# Properties predicted by machine learning for materials that may not exist (not first-principles results)

At the ML-r²SCAN level, Pt3Mo in contact with a-ZrO2 (remark: a learned potential made the glass; this method failed a lab check) shows an EWF of 4.8 eV.

At the ML-r²SCAN level, largely disordered PbTa on amorphous Al2O3 (remark: a learned potential made the glass; this method failed a lab check) shows an EWF of 4.2 eV.